Surrogate-model predictions

We ran ML-estimated r2SCAN+rVV10 on P-6m2 MoP(10-11) on Pnnm CaBr2(010) (remark: this method failed a lab check: work of separation) and found that its work of separation is 0.88 J/m². We ran ML-estimated r2SCAN+rVV10 on bcc K(110)/monoclinic ScTaO₄(110) (remark: this method failed a lab check: work of separation) and found that its work of separation is 0.69 J/m². We ran ML-estimated r2SCAN+rVV10 on orthorhombic YCuS₂(001)/fluorite CaF₂(111) and found that its work of separation is 0.33 J/m². When Pm-3m Ni3Si(110) on P63mc CuI(11-20) is calculated with ML-estimated r2SCAN+rVV10 (remark: this method failed a lab check: work of separation), the work of separation is 1.72 J/m². We ran ML-estimated r2SCAN+rVV10 on Fddd TiSi2(010) on I4/mmm MoSi2(101) and found that its work of separation is 2.9 J/m². We ran ML-estimated r2SCAN+rVV10 on CuAu(101) on Li-ended LiAlO2(101) (γ-LiAlO2 structure) (remark: this method failed a lab check: a work of adhesion's change between two substrates) and found that its work of separation is 0.55 J/m². We ran ML-estimated r2SCAN+rVV10 on P4/mmm FePd(001) on P63/mmc Mo2GaC(10-10) and found that its work of separation is 3.95 J/m². When I41/a SrZnF4(001) on P-3m1 MgO2H2(0001) is calculated with ML-estimated r2SCAN+rVV10, the work of separation is 0.42 J/m². When loellingite FeAs₂(001)/tetragonal Cu₂ZnSiTe₄(103) is calculated with ML-estimated r2SCAN+rVV10, the work of separation is 1.09 J/m². We ran ML-estimated r2SCAN+rVV10 on tetragonal Nb₃Si₂(100)/bcc Nb(110) and found that its work of separation is 4.09 J/m². We ran ML-estimated r2SCAN+rVV10 on monoclinic SrAl₄O₇(110)/orthorhombic BaZnF₄(110) and found that its work of separation is 1.44 J/m². We ran ML-estimated r2SCAN+rVV10 on antiperovskite Ti₃InN(100)/cubic PdCu₃(100) and found that its work of separation is 3.51 J/m². We ran ML-estimated r2SCAN+rVV10 on α-V₃S(110)/δ-NbN(100) and found that its work of separation is 3.79 J/m². We ran ML-estimated r2SCAN+rVV10 on monoclinic Pd₅B₂(201)/hexagonal C(0001) and found that its work of separation is 0.65 J/m². We ran ML-estimated r2SCAN+rVV10 on cubic CaTe(100)/monoclinic Ca₃V₂O₈(100) and found that its work of separation is 0.57 J/m². We ran ML-estimated r2SCAN+rVV10 on Ce(111) on Si-ended V3Si(111) (A15 structure) (remark: this method has passed no lab check, and failed one on pairs that react) and found that its work of separation is 3.17 J/m².